Properties predicted by machine learning for real and hypothetical materials:

With ML-r2SCAN+rVV10, we obtain for trigonal GaNaSe₂Si₅As₂ (P31m, #157) (temperature: 300) a mean lattice thermal conductivity with one isotope of each element at 300 K by the Boltzmann equation in r2SCAN of 7.4 W/(m K).

With ML-r2SCAN meta-GGA, we obtain for orthorhombic Ba-Mg-Sn compound BaMgSn (Pnma, #62) (evaluated at temperature T = 300 K) an isotopically pure lattice thermal conductivity of 2.21 W/(m K).

With ML-r2SCAN+rVV10, we obtain for Sn6Ge7Te10S3 (R3) (temperature: 300) a mean lattice thermal conductivity with one isotope of each element at 300 K by the Boltzmann equation in r2SCAN of 1.03 W/(m K).

With ML-r2SCAN meta-GGA, we obtain for tetragonal strontium orthostannate (P4₂/mbc, #135) (evaluated at temperature T = 300 K) an isotopically pure lattice thermal conductivity of 3.11 W/(m K).

With ML-r2SCAN meta-GGA, we obtain for cubic WMgCaBaO₆ (F4̄3m, #216) (evaluated at temperature T = 300 K) an isotopically pure lattice thermal conductivity of 2.39 W/(m K).

With ML-r2SCAN meta-GGA, we obtain for monoclinic Ga₆Sr₄SeO₁₆ (Cm, #8) a mean lattice thermal conductivity with one isotope of each element at 300 K by the Boltzmann equation in r2SCAN of 1.30 W/(m K).

Calculations on monoclinic hafnium magnesium zinc nitride (Hf₃Mg₄Zn₂N₈) (Cm, #8) (evaluated at temperature T = 300 K) with ML-r2SCAN meta-GGA yield an isotopically pure lattice thermal conductivity of 8.9 W/(m K).

Calculations on orthorhombic Na₂Ge₂S₅ (Cmcm, #63) (evaluated at temperature T = 300 K) with ML-r2SCAN meta-GGA yield an isotopically pure lattice thermal conductivity of 0.52 W/(m K).

Calculations on monoclinic nickel ruthenium sulfide (NiRuS₄) (P2₁/c, #14) (temperature: 300) with ML-r2SCAN meta-GGA yield a mean lattice thermal conductivity with one isotope of each element at 300 K by the Boltzmann equation in r2SCAN of 16.4 W/(m K).

With ML-r2SCAN meta-GGA, we obtain for monoclinic strontium dysprosium bismuth oxide (Sr₂DyBiO₆) (P2₁/c, #14) (evaluated at temperature T = 300 K) an isotopically pure lattice thermal conductivity of 3.19 W/(m K).

With ML-r2SCAN meta-GGA, we obtain for monoclinic BaThAs₂O₈ (C2, #5) (evaluated at temperature T = 300 K) an isotopically pure lattice thermal conductivity of 1.41 W/(m K).

With ML-r2SCAN+U, we obtain for rhombohedral sodium scandium plutonium oxide (Na₂ScPuO₆) (R3̄, #148) (evaluated at temperature T = 300 K) an isotopically pure lattice thermal conductivity of 3.09 W/(m K).

Calculations on monoclinic strontium palladium tin oxide (Sr₂PdSnO₆) (P2₁/c, #14) with ML-r2SCAN meta-GGA yield a mean lattice thermal conductivity with one isotope of each element at 300 K by the Boltzmann equation in r2SCAN of 3.8 W/(m K).

Calculations on Ge6Sb3P6IrPt2 (P1) (temperature: 300) with ML-r2SCAN meta-GGA yield a mean lattice thermal conductivity with one isotope of each element at 300 K by the Boltzmann equation in r2SCAN of 16.5 W/(m K).

Calculations on tetragonal Na₂BO₄H₄F (P4/nmm, #129) (evaluated at temperature T = 300 K) with ML-r2SCAN meta-GGA yield an isotopically pure lattice thermal conductivity of 2.23 W/(m K).

Calculations on AsCoPdO6 (P42nm) (at 300 K) with ML-r2SCAN+U yield an isotopically pure lattice thermal conductivity of 33 W/(m K).